Approximate values: calculated results with some random noise added.

Estimated double acceptor level (-/2-) below E$_c$ for Mg on Sn's site in rutile SnO2 (P42/mnm) (approximate hybrid DFT (HSE06)): about 2.10 eV.
Within the approximate hybrid DFT (HSE06) approximation, the transition level (0/2-) below E$_c$ for C on As's site next to O on As's site in zinc-blende AlAs (F-43m) takes the value about 0.44 eV.
Turning to a B–Li defect pair (B$_\text{Al}$–Li$_\text{Al}$) in wurtzite AlN (P6$_3$mc) (remark: the host may rearrange around B_Al–Li_Al(+2); the host may rearrange around B_Al–Li_Al(+1)), the approximate hybrid DFT (HSE06) double donor level (2+/+) below E$_c$ amounts to 5.1 eV.
Turning to B-site C (C$_\text{B}$) in h-BN, the approximate hybrid DFT (HSE06) donor level (+/0) below E$_c$ amounts to about 1.6 eV.
